Predictions of a model fitted to DFT for real and hypothetical materials:

## rhombohedral Sr$_{6}$PdCu intermetallic [R$\bar{3}$, rhombohedral]
ML-r2SCAN results
absorption cross section per unit volume of a small sphere in water from 400 to 700 nm: 60 μm²/μm³

## monoclinic Ti$_{2}$Te$_{3}$Se [C2/m, monoclinic]
ML-r2SCAN+rVV10 results
absorption cross section per unit volume of a small sphere in water from 400 to 700 nm: 14 μm²/μm³

## cubic YMg$_{2}$ intermetallic [Fd$\bar{3}$m, cubic]
ML-r2SCAN results
absorption cross section per unit volume of a small sphere in water from 400 to 700 nm: 24 μm²/μm³

## cubic V$_{6}$CoPt intermetallic [Pm$\bar{3}$, cubic]
ML-r2SCAN results
absorption cross section per unit volume of a small sphere in water from 400 to 700 nm: 10 μm²/μm³

## Pt2MoGa [P4/mmm]
ML-r2SCAN results
absorption cross section per unit volume of a small sphere in water from 400 to 700 nm: 11 μm²/μm³

## monoclinic Tb$_{6}$Se$_{3}$TeS$_{2}$ [C2/m, monoclinic]
ML-r2SCAN results
absorption cross section per unit volume of a small sphere in water from 400 to 700 nm: 42 μm²/μm³

## rhombohedral Sc$_{4}$RhCu$_{2}$Au intermetallic [R$\bar{3}$m, rhombohedral]
ML-r2SCAN results
absorption cross section per unit volume of a small sphere in water from 400 to 700 nm: 26 μm²/μm³

## tetragonal Pd$_{5}$MgSn intermetallic [P4/mmm, tetragonal]
ML-r2SCAN results
absorption cross section per unit volume of a small sphere in water from 400 to 700 nm: 19 μm²/μm³

## Mg2Ga2AgZn5 [P4/mbm]
ML-r2SCAN results
absorption cross section per unit volume of a small sphere in water from 400 to 700 nm: 7.4 μm²/μm³

## monoclinic tin zirconium niobium nitride Sn$_{4}$ZrNb$_{3}$N$_{8}$ [C2/m, monoclinic]
ML-r2SCAN results
absorption cross section per unit volume of a small sphere in water from 400 to 700 nm: 19 μm²/μm³

## Sb6As3P2S [C2/m]
ML-r2SCAN results
absorption cross section per unit volume of a small sphere in water from 400 to 700 nm: 6.9 μm²/μm³

## Hf2BMo4IrRh [F-43m]
ML-r2SCAN results
absorption cross section per unit volume of a small sphere in water from 400 to 700 nm: 10 μm²/μm³

## tetragonal Sc$_{5}$MgGa$_{4}$ intermetallic [P4/mmm, tetragonal]
ML-r2SCAN results
absorption cross section per unit volume of a small sphere in water from 400 to 700 nm: 15 μm²/μm³

## tetragonal CaZrGaCo$_{3}$Ni [I4/mmm, tetragonal]
ML-r2SCAN results
absorption cross section per unit volume of a small sphere in water from 400 to 700 nm: 15 μm²/μm³

## Sn3Mg3RhPt2 [P-62m]
ML-r2SCAN results
absorption cross section per unit volume of a small sphere in water from 400 to 700 nm: 18 μm²/μm³

## SrY4Ag5 [P4/mmm]
ML-r2SCAN results
absorption cross section per unit volume of a small sphere in water from 400 to 700 nm: 33 μm²/μm³

## hexagonal Ti$_{4}$B$_{18}$Pb$_{6}$W$_{5}$N$_{12}$ [P6/mmm, hexagonal]
ML-r2SCAN results
absorption cross section per unit volume of a small sphere in water from 400 to 700 nm: 15 μm²/μm³

## tetragonal PtPd$_{6}$Ni intermetallic [P4/mmm, tetragonal]
ML-r2SCAN results
absorption cross section per unit volume of a small sphere in water from 400 to 700 nm: 14 μm²/μm³

## rhombohedral Zr$_{2}$PS$_{2}$ [R$\bar{3}$m, rhombohedral]
ML-r2SCAN+rVV10 results
absorption cross section per unit volume of a small sphere in water from 400 to 700 nm: 13 μm²/μm³

## monoclinic Ti$_{6}$VMn$_{2}$ intermetallic [C2/m, monoclinic]
ML-r2SCAN results
absorption cross section per unit volume of a small sphere in water from 400 to 700 nm: 11 μm²/μm³

## cubic ScMgAuPt intermetallic [F$\bar{4}$3m, cubic]
ML-r2SCAN results
absorption cross section per unit volume of a small sphere in water from 400 to 700 nm: 32 μm²/μm³

## Nb9InSi2S3 [P21]
ML-r2SCAN results
absorption cross section per unit volume of a small sphere in water from 400 to 700 nm: 13 μm²/μm³

## hexagonal magnesium nickel silicide MgNi$_{6}$Si$_{4}$ [P$\bar{6}$m2, hexagonal]
ML-r2SCAN results
absorption cross section per unit volume of a small sphere in water from 400 to 700 nm: 16 μm²/μm³

## Hf2Al2Cu2Pt3Au [I-4m2]
ML-r2SCAN results
absorption cross section per unit volume of a small sphere in water from 400 to 700 nm: 15 μm²/μm³